compound  method  remark  work of adhesion (limited to the metal's work of cohesion) [J/m2]
Ca(001) on V-ended V2AlC(0001) (211 MAX structure)  ML-r2SCAN+rVV10  this method failed a lab check  1.1
Pd(111)/N-terminated ε-Fe2N-structured Ta2N(0001)  ML-r2SCAN+rVV10  this method failed a lab check  2.4
RuAl(110)/orthorhombic perovskite-structured LaInO3(001)  ML-r2SCAN+rVV10  this method failed a lab check  2.1
Ni(111)/B-terminated CuAl2-structured Mo2B(001)  ML-r2SCAN+rVV10  this method failed a lab check  4.6
Re(0001)/rutile-structured SnO2(100)  ML-r2SCAN+rVV10  this method failed a lab check  2.4
Ni(111)/cubic perovskite-structured SrVO3(110)  ML-r2SCAN+rVV10  this method failed a lab check  1.5
Ce(111)/α-MoB-structured MoB(112)  ML-r2SCAN+rVV10  this method failed a lab check  2.9
Pd(111) on RuB2(110) (ruthenium diboride structure)  ML-r2SCAN+rVV10  this method failed a lab check  3.8
Pb(111)/Hf-terminated aluminium diboride-structured HfB2(0001)  ML-r2SCAN+rVV10  this method failed a lab check  0.9
CuPd(110) on NaTaO3(010) (orthorhombic perovskite structure)  ML-r2SCAN+rVV10  this method failed a lab check  0.7
Pt3Sn(111)/GeO2(110) (rutile type)  ML-r2SCAN+rVV10  this method failed a lab check  1.0
Co(0001)/M′-fergusonite-structured YTaO4(010)  ML-r2SCAN+rVV10  this method failed a lab check  0.8